Surrogate-model predictions

Compound & Functional & Remark & Result \\
\hline
V3Ge(110) on VFeSb(110) & ML-estimated r2SCAN+rVV10 & this method failed a lab check: work of separation & ideal work of separation (W_sep) 4.1 J m⁻² \\
Fm-3m Au(111) on R-3 MnTiO3(01-12) & ML-estimated r2SCAN+rVV10 & this method failed a lab check: work of separation & ideal work of separation (W_sep) 0.9 J m⁻² \\
Fm-3m Li3Sb(110) on P-3m1 Pr2O2Se(01-11) & ML-estimated r2SCAN+rVV10 & - & ideal work of separation (W_sep) 0.7 J m⁻² \\
Bi2O2Se(101) on cubic GeTe(111) & ML-estimated r2SCAN+rVV10 & - & ideal work of separation (W_sep) 0.4 J m⁻² \\
HgIn(01-12) on AcOCl(001) & ML-estimated r2SCAN+rVV10 & this method failed a lab check: work of separation & ideal work of separation (W_sep) 0.3 J m⁻² \\
hexagonal Co(0001) on ScAuSn(100) & ML-estimated r2SCAN+rVV10 & this method failed a lab check: work of separation & ideal work of separation (W_sep) 2.9 J m⁻² \\
Ba4As2O(101) on Al4CO4(110) & ML-estimated r2SCAN+rVV10 & - & ideal work of separation (W_sep) 1 J m⁻² \\
Ni(110) on ZnSnSb2(110) & ML-estimated r2SCAN+rVV10 & this method failed a lab check: work of separation & ideal work of separation (W_sep) 2.9 J m⁻² \\
CuGaSe2(110) on BaHI(001) & ML-estimated r2SCAN+rVV10 & - & ideal work of separation (W_sep) 0.2 J m⁻² \\
Y(0001) bonded to N-ended ε-TaN-structured TaN(11−21) & ML-estimated r2SCAN+rVV10 & this method has passed no lab check, and failed one on pairs that react & separation work 3.8 J m⁻² \\
CuAlTe2(001) on ZnFe2O4(100) & ML-estimated r2SCAN+rVV10 & - & ideal work of separation (W_sep) 2.1 J m⁻² \\
ScNi2(111) on Ni3Sn4(001) & ML-estimated r2SCAN+rVV10 & - & ideal work of separation (W_sep) 3 J m⁻² \\
ZrMo2(110) on fcc Co(110) & ML-estimated r2SCAN+rVV10 & - & ideal work of separation (W_sep) 4.6 J m⁻² \\
Ta(111) on Zr2Ni(110) & ML-estimated r2SCAN+rVV10 & - & ideal work of separation (W_sep) 4 J m⁻² \\
Cs2GeF6(110) on InSb(110) & ML-estimated r2SCAN+rVV10 & - & ideal work of separation (W_sep) 0.3 J m⁻² \\
ZrRh3(111) on LiO(0001) & ML-estimated r2SCAN+rVV10 & this method failed a lab check: work of separation & ideal work of separation (W_sep) 3.9 J m⁻² \\